Cd2GeSe4 in I-4 by ML-r2SCAN and r2SCAN+rVV10 => ε∞ 7.05
LaRu2Ge2 in I4/mmm, neutral Ge vacancy, Ge-rich by ML-DFT-r2SCAN => E_form 4.18 eV
a-Si-Sc-Y-O (cation ratio Si:Sc:Y = 63:27:10) by ML-DFT-r2SCAN (remark: a learned potential made the glass) => per-atom formation energy -3.19 eV per atom
Ni(111) on YB6(111) (calcium hexaboride structure) by ML-r2SCAN+rVV10 (remark: this method failed a lab check) => separation work 3.04 J m-2
Cd0.875Hg0.125Te/Zn0.0625Cd0.8125Mg0.125Te interface (substrate: CdTe(110)) by ML-HSE06+SOC (remark: this method failed a lab check) => conduction band discontinuity ΔEc (positive if higher in the second layer) 0.27 eV
TiAl2 on 6H-SiC(000-1) by ML-r2SCAN with HSE06 band edges (remark: this method failed a lab check) => electron barrier height 1.39 eV
amorphous Ge14Se75Si11 by ML-r2SCAN+rVV10 (remark: a learned potential made the glass) => E-modulus 12.4 GPa
Ba2MgAsN in P-1 by ML-r2SCAN+rVV10 => κL (avg., isotopically pure, 300 K, r2SCAN-BTE) 1.73 W/m·K